Estimates, from a fitted model

Columns: ML-estimated Debye temperature [K]; ML-estimated thermal conductivity k [W/(m K)]; ML-estimated atomic volume [Å³]; ML-estimated shear modulus [GPa]
KAuC2O2 = 194 2.0 18.37 10.6
Cr4Ga20.5S0.5 = 300 3.5 17.19 48.2
Nb0.54Mo0.46B2 = 802 67 8.73 209
PrNi4Ru (P6/mmm) = 328 18 14.53 57
MnC4.25Ta0.75N8H6 = 309 2.7 12.20 13.2
K2FeAgSb2 = 183 1.6 30.4 13.3
ZrAg2 = 268 32 18.51 42.2
LaSr0.08Ba0.92NiO4 = 350 3.3 13.97 57
Al4Ni = 488 40 15.30 54
ErAgAs2 = 249 16 19.93 39.9
Cd2O7Os1.8Te0.2 = 399 3.1 12.26 60
LaRh2Si2 = 362 19 17.36 80
LaAg3 = 178 22 22.1 19.9
LuV6Ge6 = 505 5.0 15.06 103
ErPS = 354 3.3 19.08 59
Zr1.9Cr1.1 = 261 7.0 19.03 30.9